# Surrogate-model predictions (not calculations)

Task: estimate the ML model of a dielectric-dependent hybrid with spin–orbit coupling result for AgSbO3/SrZrO3 on LaGaO3(001) (remark: this method failed a lab check).
Answer: conduction band offset ΔEc (positive if lower in AgSbO₃) 3.85 eV

Q: What does ML-HSE06 with spin–orbit coupling give for the In₀.₀₆₂₅Al₀.₅Ga₀.₄₃₇₅As–Al₀.₃₁₂₅Ga₀.₆₈₇₅P₀.₁₂₅Sb₀.₈₇₅ heterointerface grown on In₀.₆₈₇₅Al₀.₃₁₂₅P(110) (remark: this method failed a lab check)?
A: The conduction band offset ΔEc (positive if lower in In₀.₀₆₂₅Al₀.₅Ga₀.₄₃₇₅As) is -0.09 eV.